Machine-learning estimates (not first-principles results)

We ran ML-HSE06 on ordered CIBr (No. 14) and found that its estimated band gap is 3.75 eV. We ran ML-HSE06 on Ni4P2O (No. 64) and found that its estimated band gap is 0.00 eV. When Sc2AgBSe5 (No. 62) is calculated with ML-HSE06, the estimated band gap is 1.90 eV. We ran ML-GW (G0W0@r2SCAN) on YPaO4 (No. 13) and found that its estimated band gap is 5.18 eV. When Li2MgHfO4 (No. 115) is calculated with an ML model of an optimally tuned hybrid with spin-orbit coupling, the estimated band gap is 6.59 eV. When SrZr3CS5 (No. 10) is calculated with ML-HSE06, the estimated band gap is 0.18 eV. When KCo2F12 (No. 82) is calculated with ML-HSE06, the estimated band gap is 2.22 eV. When BaSr2O3 (No. 71) is calculated with ML-HSE06, the estimated band gap is 3.95 eV.